Compound	Space group	Case	Method	Ionization energy [eV]
(10$\bar{1}$4) ordered Cd$_{0.5}$Zn$_{0.5}$Te surface	R3m, rhombohedral	from the bulk band edges	ML-DFT-HSE06	5.67
(0 0 1) Nb$_2$O$_{39}$Sc$_7$Ti$_{15}$ surface	P2$_1$/m, monoclinic	from the bulk band edges	ML-DFT-r2SCAN	3.65